Surrogate-model predictions

We ran estimated r2SCAN+rVV10 on F-43m SiC(110) on P63/mmc WSe2(0001) and found that its work of interfacial separation is 0.4 J/m^2.
We ran estimated r2SCAN+rVV10 on AgI(110) covered by Ga2AsP(112) [zincblende (110)] and found that its work of interfacial separation is 0.6 J/m^2.